formula  symmetry  case  method  remark  result
ZrO2/Hf3Y interface, with 7 O/nm² at the interface  -  -  ML-DFT-r2SCAN  a learned potential made the glass; this method failed a lab check  eWF 3.51 eV
Al  P63/mmc  dilute Y solute  ML-DFT-r2SCAN  -  enthalpy of dissolution of the solute from its elemental form -0.69 eV
Cr4Sb3  #8  antimony–chromium anti-site defect pair, charge: 0  ML-DFT-r2SCAN  -  E_f (close antisite pair) 2.47 eV
LiSi2O5  #31  -  ML-r2SCAN+U, with HSE06's ε∞  -  static dielectric constant 4.49
Pm-3m HoTl(100) on R-3m RbLuSe2(0001)  -  -  ML-r2SCAN+rVV10 with HSE06 band edges  this method failed a lab check; 4f levels left out  E_c − E_F at the interface 2.59 eV
Y12In3GaNi12  #8  -  ML-DFT-r2SCAN  -  E_f -0.45 eV atom⁻¹
RaHfN2  Cmce  -  ML-DFT-HSE06  -  predicted bandgap energy 2.52 eV
C4H12O6P2  #2  -  ML-r2SCAN+rVV10  -  E_f -0.91 eV atom⁻¹
Nb3Pt on an AlSb(001) substrate  -  -  ML-r2SCAN with HSE06 band edges  this method failed a lab check  E_c − E_F at the interface 1.00 eV
CaZrO3  #62  calcium–zirconium anti-site defect pair, charge: 0  ML-DFT-r2SCAN  -  E_f (close antisite pair) 1.93 eV
Y24Al7MoO48  #43  -  ML-r2SCAN+rVV10  -  hole effective mass 26.0 m_e
Zn3SbTe2  Cmc21  -  ML-r2SCAN+rVV10  -  predicted bandgap energy 0.00 eV
Rb2InWF6  #225  migration of the In interstitial, ion charge: 1, path: the easiest  ML-r2SCAN+U on a learned potential's paths  -  diffusion energy barrier 0.20 eV
In2B3  Immm  -  ML-DFT-r2SCAN  -  predicted bandgap energy 0.00 eV
AuCl  #138  -  ML-DFT-r2SCAN  -  high-frequency dielectric constant ε_∞ (r2SCAN) 5.10
Hf3BiN  Cmcm  (131) surface  ML-DFT-r2SCAN  -  surface energy 1.18 J/m²
a-S0.42Cr0.24Se0.19Si0.1As0.05  -  -  ML-r2SCAN+D3  a learned potential made the glass  predicted E_g excluding tail states 1.86 eV
TiGa3 on a ZnO(000-1) substrate  -  -  ML-DFT-r2SCAN  -  interface energy -1.17 J/m²
half-Heusler YPtSb  -  Te atom occupying a Sb lattice site  ML-r2SCAN with HSE06 band edges  further charges may be stable  charge-state transition level (+1/0) referenced to the VBM 0.76 eV
Mg(0001)/CaO(110) interface  -  -  ML-r2SCAN+rVV10  this method failed a lab check  reversible work per unit area to separate the interface into two free surfaces 1.27 J/m²
Hf3ZrTi2Sb8Pd8  #121  -  ML-DFT-r2SCAN  -  hole effective mass 0.83 m_e
CuY2F12  #2  -  ML-r2SCAN+rVV10  without LO-TO splitting  highest-frequency Γ mode without LO–TO splitting 688 cm⁻¹
InSi3PPt2  #166  -  ML-DFT-r2SCAN  -  E_f -0.43 eV atom⁻¹
Mg3V2O8  #64  Sn atom occupying a vanadium lattice site  an ML model of the study of a defect (r2SCAN, against HSE06's band edges, with one trapped carrier's self-interaction removed)  further charges may be stable  ΔE_f of the defect at midgap under optimal growth conditions for its formation 2.11 eV